Estimates for ideal, clean interfaces

Compound	Method	Remark	Interface separation energy [J m-2]
Dy(0001) (P6_3/mmc) grown on PtIn2(110) (Fm-3m)	ML-estimated r²SCAN+rVV10	-	2.65
PtCoO2(01-12) (R-3m) grown on LaPb3(110) (Pm-3m)	ML-estimated r²SCAN+rVV10	-	2.01
TmTl(110) (Pm-3m) grown on AgInS2(101) (I-42d)	ML-estimated r²SCAN+rVV10	this method failed a lab check: work of separation	1.84
ZnAl2S4(100) (Fd-3m) grown on NaH(100) (Fm-3m)	ML-estimated r²SCAN+rVV10	-	0.27
Bi4Se3(0001) (R-3m) grown on PdCoO2(01-15) (R-3m)	ML-estimated r²SCAN+rVV10	-	1.44
LiGa(111) (Fd-3m) grown on CaMg2As2(0001) (P-3m1)	ML-estimated r²SCAN+rVV10	this method failed a lab check: work of separation	1.24
F-43m NiMnSb(111) on Fm-3m NaBr(110)	ML-estimated r²SCAN+rVV10	this method failed a lab check: work of separation	0.63
LaMg3(100) (Fm-3m) grown on Ta2Te3(20-1) (C2/m)	ML-estimated r²SCAN+rVV10	-	1.28